Estimates for ideal, clean interfaces

crystal, functional, remark, ideal work of separation [J m⁻²]
Pnma TiB(001) on P6/mmm YB2(10-11), surrogate r2SCAN+rVV10, -, 3.38
Fm-3m K2PtCl6(100) on Fm-3m HoN(100), surrogate r2SCAN+rVV10, -, 0.39
P6_3/mmc Cr2AlC(0001)/Cmcm NiB(010), surrogate r2SCAN+rVV10, -, 4.53
Pnnm CuSe2(101)/R-3m NaLuS2(10-14), surrogate r2SCAN+rVV10, this method failed a lab check: work of separation, 0.42
Pm-3m NdZn(111)/F-43m BN(111)B, surrogate r2SCAN+rVV10, this method failed a lab check: work of separation, 2.88
P6_3/mmc Ti3Al(10-10)/Cmcm Pd3S(111), surrogate r2SCAN+rVV10, -, 4.29
Fd-3m MgSc2S4(110)/R3c BiAlO3(11-20), surrogate r2SCAN+rVV10, -, 1.61
P-6m2 WC(10-10)/P6_3mc MoN(10-10), surrogate r2SCAN+rVV10, -, 4.26
P4/mmm PdHg(101)/R-3c Ni3C(01-12), surrogate r2SCAN+rVV10, -, 3.05
Pm-3m TiTc(100)/P6/mmm YB2(11-20), surrogate r2SCAN+rVV10, -, 4.35
Pm-3m TiRu(110)/Ibam Ba2ZnBi2(011), surrogate r2SCAN+rVV10, this method failed a lab check: work of separation, 1.97
Fm-3m TaC(100)/P4/nmm CaHBr(001), surrogate r2SCAN+rVV10, this method failed a lab check: work of separation, 0.39
I4/mcm Mo5Si3(100)/Im-3m V(100), surrogate r2SCAN+rVV10, -, 4.86
Fm-3m TaN(100)/P4_2/mnm MgTa2O6(100), surrogate r2SCAN+rVV10, this method failed a lab check: work of separation, 2.09
Pm-3m ScRh3(110) on Fm-3m K2O(111), surrogate r2SCAN+rVV10, this method failed a lab check: work of separation, 1.08
Fd-3m LuIr2(100)/P-3m1 SiTe2(01-11), surrogate r2SCAN+rVV10, -, 2.89
P6_3/mmc Sr(0001)/Fm-3m ZrO2(111), surrogate r2SCAN+rVV10, this method failed a lab check: work of separation, 0.9
β-silicon nitride-type Si3N4(10−10) with a Ba(110) overlayer, surrogate r2SCAN+rVV10, this method failed its lab check, 1.43
Fm-3m Pt(111)/P4/nmm Bi2OS2(001), surrogate r2SCAN+rVV10, this method failed a lab check: work of separation, 1.39
P42/mnm CrO2(101) on P-31m Ta2N(0001), surrogate r2SCAN+rVV10, -, 4.37
I4/mcm Nb5Si3(110)/Pm-3m CsPbF3(100), surrogate r2SCAN+rVV10, this method failed a lab check: work of separation, 1.7
Pm-3m YbPd(110)/C2/m MgV2O6(001), surrogate r2SCAN+rVV10, this method failed a lab check: work of separation, 2.02
Pm-3m TiTc(100) on Pm-3m YMg(110), surrogate r2SCAN+rVV10, -, 3.57
R-3m Bi4Se3(0001)/Pm-3m ZrIr3(111), surrogate r2SCAN+rVV10, -, 2.18